Estimates, from a fitted model

Each compound, then its ML-estimated fundamental band gap [electronvolts]
Co2.6Ga0.4O4, 1.6
NaFeB3C3, 0.9
Ba2SrSe6I2O12, 3.8
BaSe0.08S0.92, 3.6
Na2HfWO6, 3.5
Ba4AlAgO6, 3.3
Na3Sr3InP4, 1.7
Rb2Te10AgVHf3, 0.25
TlTbSe2, 1.4
Li1.98Rb0.02ZnO2, 4.5
BCo3O3S3, 1.7
Na0.95Ag0.05BiF6, 3.0
Na2GeB4O9, 4.9
Cd0.862Hg0.862H2.447Cl (P-3m1), 3.9
TiIO (Pmmn), 1.8
Ge0.51Sn0.49Bi4Te7, 0.20
Ir0.6Ru0.4Sb2, 0.34
GdHoO3, 5.8
BaLa2Ti3Te2O14, 3.4
Zn0.95Cu0.05O, 3.1
K2SrMo2O8, 4.4
TlIn3Se5, 1.7
Zn5Ti2O9, 3.3
ScGaTe3, 0.68
Te0.85Se0.15, 0.52
AgZn1.8Hg0.2AlSe4, 2.1
Ge0.78Sn0.22Sb6Te10, 0.36
Eu4Ga5AgSe12, 1.9
Na2Sn5Hg3S14, 2.0
C0.2Te0.8, 0.76
Cd0.01Mn0.99Te, 1.6
Co0.95Pt0.05Cl2, 3.6